formula; functional; energy per unit interface area [J/m^2]
PdGe contact to InGaAs2(110); ML-r²SCAN; 0.7
Ta2Co contact to ZnS(110); ML-r²SCAN; 0.8
Dy contact to ZnO(10-10); ML-r²SCAN; -7.1
Ni2P contact to ZnSe(001); ML-r²SCAN; 1.1
MgAu on AlGaN2(0001); ML-r²SCAN; 1.2
Hf on AlN(0001); ML-r²SCAN; 0.0
Nb5Si3 contact to ZnS(001); ML-r²SCAN; 1.0
V3Ir contact to Ge(001); ML-r²SCAN; 1.2
CoSi contact to Ga2AsP(110); ML-r²SCAN; 1.8
YRh2 on O-terminated diamond(001); ML-r²SCAN; -3.8
LaTe contact to 3C-SiC(110); ML-r²SCAN; 2.1
NiSi2 contact to ZnTe(001); ML-r²SCAN; 1.0
VH2 contact to Si(110); ML-r²SCAN; 1.0
Hf3Rh5 contact to 6H-SiC(000-1); ML-r²SCAN; 1.5
CaSi on AlGaN2(10-10); ML-r²SCAN; 0.9
Nb2Se3 contact to Ga2AsP(110); ML-r²SCAN; 0.9
TiC contact to N-terminated diamond(111); ML-r²SCAN; 3.5
VPt on ZnS(110); ML-r²SCAN; 1.2
Sr contact to InGaAs2(001); ML-r²SCAN; -3.0
BeAu contact to Si(001), with Ga segregation; ML-r²SCAN; 0.9
ZrPt3 contact to CdTe(001); ML-r²SCAN; 1.1
VP contact to CdZnTe2(001); ML-r²SCAN; 1.4
Ni2P contact to H-terminated diamond(110); ML-r²SCAN; 0.4
BaSi6 contact to Si(001), with La segregation; ML-r²SCAN; -0.1
YPt2 contact to InGaAs2(110); ML-r²SCAN; 0.4
VPd2 contact to CdSe(10-10); ML-r²SCAN; 0.7
Ti5Si3 contact to BP(110); ML-r²SCAN; 1.2
ZrAg contact to BP(110); ML-r²SCAN; 0.2
Ti2Pd contact to diamond(111); ML-r²SCAN; 2.3
RuAl contact to InGaP2(001); ML-r²SCAN; 0.6
CuZn contact to InP(110); ML-r²SCAN; 0.9
RuB2 on AlGaAs2(110); ML-r²SCAN; 1.4